All results below come from a machine-learned surrogate that estimates what the named method would give; none is a calculation or measurement. Some random noise has been added.

This section concerns the Mg/Si(100) heterointerface hosting the Li interstitial (remark: an idealized interface), whose segregation energy per atom (most stable interface position minus a position inside the semiconductor) in ML-estimated r2SCAN is -0.3 eV.
The ML-estimated r2SCAN number for the interface segregation energy (lowest-energy interface site minus semiconductor bulk site) of the P_Si substitutional defect placed at the Y2In-on-Si(111) interface (remark: an idealized interface) is -0.67 eV.
The ML-estimated r2SCAN value of the relaxed work of separation for the Tl(0001)-on-NbB(111) interface carrying 4.9 atoms of N per square nanometre (remark: not checked against measurements) is 0.79 J/m2.
Entry for Si (elemental silicon) containing an interstitial Zr atom attached to a cluster of four B substituted next to a vacancy (remark: all defects neutral): ML-estimated HSE06 incremental interstitial binding energy = about 5.0 eV.
As for Pd(111) on polar orthorhombic hafnia-structured ZrO2(210) with 6.0e14 atoms/cm² of Cl trapped beneath the film (remark: not checked against measurements), the relaxed work of separation (cost per unit area of detaching the film, with the impurity on the more favourable face) with ML-estimated r2SCAN comes out at 0.3 J/m2.
Turning to Ni at an interstitial site at the interface between Re (hcp) and Ge(100) (remark: an idealized interface), the ML-estimated r2SCAN segregation energy (final minus initial energy as the dopant leaves the semiconductor interior for the best interface site) amounts to -2.0 eV.
The ML-estimated HSE06 value of the cluster binding energy (isolated neutral vacancy and dopants minus the neutral cluster) for a vacant site bordered by two Be and two Mg in substitutional positions in Ge is 3.0 eV.
Q: What is the ML-estimated r2SCAN+rVV10 relaxed separation energy per unit area for the Pd(111)/SnO2(110) boundary decorated with O at 14.0 atoms per nm² (remark: this method failed a lab check: a work of adhesion's change between two substrates)? A: about 1.1 J/m2.
Using ML-estimated r2SCAN, we find that the dopant segregation energy for Zn substituting for Si at an interface site in the Cd/SiGe(110) stack (remark: an idealized interface) is about -1.0 eV.
